All values below are estimates from a machine-learned model of what the named method would give, not calculations or measurements. Some random noise has been added.

Evaluating the segregation energy (minimum dopant energy over interface sites minus its energy within the semiconductor) for a single Co interstitial at the interface that Si(001) forms with Au2Ga (remark: an idealized interface) with ML-r2SCAN gives -1.68 eV.
The ML-HSE06 functional places the incremental binding energy (separate cluster and interstitial minus the combined complex, all neutral) for one Mo atom in an interstitial position held at the CV cluster in Si (Fd-3m) at 3.9 eV.
For a system consisting of a single vanadium interstitial where NiSi2 (fluorite type) meets Si(110) (remark: an idealized interface), the ML-r2SCAN energy of segregation (dopant at the optimal interface site minus dopant in the semiconductor) is -2.3 eV.
Q: What is the ML-r2SCAN work of separation for NaCl(110) (rock salt structure) covered first with 9.1 atoms of Cl per square nanometre and then with Pb(111) (remark: not checked against measurements)? A: 0.25 J/m².
The predicted separation energy per unit area (after relaxation, impurity kept on the side that minimizes the energy) for the Ta(110)-on-Co2Si-type Ni2Si(100) interface carrying 2.6e14 atoms/cm² of H (remark: not checked against measurements), using ML-r2SCAN, is about 3.7 J/m2.
Going by ML-r2SCAN, the bulk-to-interface segregation energy for an extra H atom between lattice sites at the plane of contact between amorphous Al2O3 and Si3Ge(001) (remark: an idealized interface; a learned potential made the glass) should be -0.91 eV.
Going by ML-r2SCAN, the work of separation after relaxation for In(101) on Al-ended Ta2AlC(0001) (211 MAX structure) with an amount of Cl equivalent to 0.80 ML between them (remark: not checked against measurements) should be about 0.08 J/m2.
For the first-neighbour pair formed by Br on a host lattice site and a single In atom replacing Si in silicon, ML-HSE06 gives the pair binding strength (energy by which the neutral pair lies below its separate neutral constituents) as 2.3 eV.
